{"formula": "aluminum fluoride (10-11) (R-3c) deposited on Cu2CdSnTe4(001) (I-42m)", "xc": "ML-r2SCAN+rVV10 with HSE06 band edges", "valence band offset (film relative to the substrate) [eV]": -7.25}
{"formula": "copper aluminum diselenide (110) (I-42d) deposited on beryllium sulfide (110) (F-43m)", "xc": "ML-r2SCAN+rVV10 with HSE06 band edges", "valence band offset (film relative to the substrate) [eV]": 1.47}